Predictions of a model fitted to DFT for materials that may not exist (not calculations).

We ran ML-DD-RSH-CAM on the point defect Sr_{Ba} in BaSc2O4 in P21/m, no. 11 (remark: further charges may be stable) and found that its transition level above valence band (+1/0) is 1.34 eV.

We ran ML-r²SCAN+rVV10 on Fd-3m LaPt2(110) on P-6m2 WC(10-11) (remark: this method failed a lab check) and found that its work of separation is 3.56 J/m².

We ran ML-r²SCAN+rVV10 on amorphous 64PbO–36HfO2 (mol%) (remark: a learned potential made the glass) and found that its Young's modulus is 49.0 GPa.

When Na2SiO3 in Cmc21 is calculated with ML-r²SCAN (remark: without LO-TO splitting), the highest zone-center phonon is 1040 cm⁻¹.

When a vanadium-on-tantalum substitution in SrLaNiTaO6 in P-1, no. 2 is calculated with ML-DD-RSH-CAM (remark: further charges may be stable), the transition level above valence band (0/-1) is 2.92 eV.

When the W3Ti/HfSiO4 interface is calculated with ML-r²SCAN (remark: a learned potential made the glass), the unrelaxed work of separation is 2.27 J/m².

We ran ML-r²SCAN+U on Ni3Ga2GeO8 in P213, no. 198 and found that its formation energy is -1.71 eV per atom.

When Ca6PtTe2 in P-62m, no. 189 is calculated with ML-HSE06, the estimated band gap is 0.00 eV.

When amorphous Sb80Sn20 oxide is calculated with ML-r²SCAN+rVV10 (remark: a learned potential made the glass), the density is 5.86 g/cm³.

We ran ML-r²SCAN on Sc6Zr2C6NH in Fm-3m, no. 225 and found that its bulk modulus is 174 GPa.

When the CoZr/HfO2 interface is calculated with ML-r²SCAN (remark: a learned potential made the glass), the unrelaxed work of separation is 3.34 J/m².

When the Sc(0001)/ML MoSi2N4 contact is calculated with ML-r²SCAN+rVV10, the unrelaxed work of separation is 0.81 J/m².